Within ML-r²SCAN+rVV10, KZrTe2F (P21/m) is found to have an estimated band gap of 0.7 eV.